Approximate values from a learned model for real and hypothetical materials (not calculations):

With ML-r²SCAN+rVV10 with HSE06 band edges, we obtain for Cu$_{3}$TaSe$_{4}$(100) [P-43m] with a Cu(100) [Fm-3m] overlayer (remark: this method failed a lab check) an electron barrier of 0.79 eV.

Calculations on SrGa$_{4}$O$_{7}$(100) [C2/c] with a HgIn(10-14) [R-3m] overlayer with ML-r²SCAN+rVV10 with HSE06 band edges (remark: this method failed a lab check) yield an electron barrier of 1.24 eV.